ML-RPBE gives Pt₈Ge₂P(201) surface (C2/m) a ΔE_COOH* (RPBE) of -0.54 eV.